Y3ScV12Ga2 (space group Cm), (010) surface; ML-r²SCAN; E_ads(H) from r2SCAN -1.15 eV
Pd₈Au₂Cd (space group C2/m), (112) surface plane; ML-RPBE; ΔE_H (RPBE) -0.48 eV